Machine-learning estimates, not calculations

cubic ZrRu(111)/cubic TiC(100) interface | ML-estimated r2SCAN+rVV10 | ideal work of separation (W_sep) 3.1 J/m²
Pm-3m NiAl(110) on Fd-3m C(110) | ML-estimated r2SCAN+rVV10 (remark: this method failed a lab check: work of separation) | ideal work of separation (W_sep) 3.9 J/m²
Ag(111)/MnP-structured PtSi(111) | ML-estimated r2SCAN+rVV10 (remark: this method has passed no lab check, and failed one on pairs that react) | separation work 2.1 J/m²
cubic MgAg(110)/cubic CoSi2(111) interface | ML-estimated r2SCAN+rVV10 | ideal work of separation (W_sep) 2.2 J/m²
hexagonal TaSi2(10-10)/cubic Ca(100) interface | ML-estimated r2SCAN+rVV10 | ideal work of separation (W_sep) 2.3 J/m²
fcc Au(111)/cubic SrHg(111) interface | ML-estimated r2SCAN+rVV10 | ideal work of separation (W_sep) 2 J/m²
monoclinic ZnWO4(110)/fluorite ThO2(111) interface | ML-estimated r2SCAN+rVV10 | ideal work of separation (W_sep) 1.3 J/m²
hexagonal Mg(10-11)/tetragonal Sn(100) interface | ML-estimated r2SCAN+rVV10 | ideal work of separation (W_sep) 1.3 J/m²
cubic RbMnF3(100)/trigonal CaCd2P2(10-11) interface | ML-estimated r2SCAN+rVV10 | ideal work of separation (W_sep) 0.8 J/m²
CsCl-type PrHg(100)/Pu2C3-type Y2C3(100) interface | ML-estimated r2SCAN+rVV10 | ideal work of separation (W_sep) 2.4 J/m²
hexagonal MoC(10-10)/cubic Mo3Si(110) interface | ML-estimated r2SCAN+rVV10 | ideal work of separation (W_sep) 5 J/m²
orthorhombic Pb3O4(100)/trigonal Li2CeP2(0001) interface | ML-estimated r2SCAN+rVV10 | ideal work of separation (W_sep) 0.7 J/m²
tetragonal CuAu(110)/monoclinic ZnSiO3(100) interface | ML-estimated r2SCAN+rVV10 (remark: this method failed a lab check: work of separation) | ideal work of separation (W_sep) 1.2 J/m²
tetragonal Zr3Si(100)/cubic NaCl(100) interface | ML-estimated r2SCAN+rVV10 (remark: this method failed a lab check: work of separation) | ideal work of separation (W_sep) 0.8 J/m²
orthorhombic Sr3As4(110)/cubic PtP2(100) interface | ML-estimated r2SCAN+rVV10 | ideal work of separation (W_sep) 1.3 J/m²
monoclinic ZrSe3(001)/tetragonal CuAlS2(101) interface | ML-estimated r2SCAN+rVV10 | ideal work of separation (W_sep) 0.3 J/m²